Neural-network predictions for possibly hypothetical materials (not calculations)

We ran ML-r2SCAN+rVV10 on C12H11F3N6 (P-1) and found that its formation energy is -0.2 eV/atom. When Ca$_{3}$Ni$_{2}$ (Cmmm) is calculated with ML-DFT (r2SCAN), the formation energy is 0.0 eV/atom. When Y$_{4}$SbPO$_{11}$ (Pnma) is calculated with ML-DFT (r2SCAN), the formation energy is -3.2 eV/atom. When CsAs$_{4}$O$_{6}$Br (P6/mmm) is calculated with ML-r2SCAN+rVV10, the formation energy is -1.5 eV/atom. When La$_{4}$GeSeS$_{2}$ (P2/m) is calculated with ML-r2SCAN+rVV10, the formation energy is -2.1 eV/atom. When Pb$_{3}$Ce$_{2}$Te$_{2}$S$_{4}$ (R-3m) is calculated with ML-r2SCAN+rVV10, the formation energy is -1.3 eV/atom. We ran ML-DFT (r2SCAN) on CuZnAlS$_{3}$ (C222) and found that its formation energy is -0.9 eV/atom. When Ba$_{4}$Mg$_{2}$Fe$_{6}$Tc$_{6}$O$_{27}$ (P-3) is calculated with ML-DFT (r2SCAN), the formation energy is -2.2 eV/atom. When Zr(CO$_{3}$)$_{2}$ (Pa-3) is calculated with ML-hybrid DFT (HSE06), the formation energy is -2.1 eV/atom. We ran ML-DFT (r2SCAN) on TaSb3Si2 (C2/m) and found that its formation energy is 0.0 eV/atom. When MnB5Sb2Rh5 (Pm) is calculated with ML-DFT (r2SCAN), the formation energy is -0.3 eV/atom. When Ba$_{2}$Ni$_{4}$GeP$_{3}$ (P-4m2) is calculated with ML-DFT (r2SCAN), the formation energy is -0.7 eV/atom. When Na2Ca3Cl8 (C2/m) is calculated with ML-r2SCAN+rVV10, the formation energy is -2.6 eV/atom. We ran ML-DFT (r2SCAN) on Cr$_{3}$Ge (P6$_{3}$/mmc) and found that its formation energy is 0.0 eV/atom. When CaAg$_{3}$In$_{2}$ (P6$_{3}$/mmc) is calculated with ML-DFT (r2SCAN), the formation energy is -0.2 eV/atom. When Hg2SiS4 (I-4) is calculated with ML-r2SCAN+rVV10, the formation energy is -0.5 eV/atom. We ran ML-hybrid DFT (HSE06) on KHf$_{2}$N$_{3}$ (I4/mmm) and found that its formation energy is -1.4 eV/atom. We ran ML-r2SCAN+U on SrY$_{6}$Mg$_{3}$Ru$_{4}$O$_{16}$ (C2) and found that its formation energy is -2.8 eV/atom. When Ag$_{2}$Se (P2$_{1}$/c) is calculated with ML-r2SCAN+rVV10, the formation energy is -0.1 eV/atom. When PtHf$_{2}$S$_{5}$ (C2/m) is calculated with ML-r2SCAN+rVV10, the formation energy is -1.4 eV/atom. When Se$_{2}$SPt (Fm-3m) is calculated with ML-DFT (PBEsol), the formation energy is -0.1 eV/atom. When Tl$_{2}$Mn$_{2}$O$_{7}$ (Fd-3m) is calculated with ML-DFT (r2SCAN), the formation energy is -1.4 eV/atom. When Sr$_{2}$NiSn$_{2}$ (C2/m) is calculated with ML-DFT (r2SCAN), the formation energy is -0.5 eV/atom. When Al2Ga6BiSb3Te18 (C2/m) is calculated with ML-r2SCAN+rVV10, the formation energy is -0.3 eV/atom.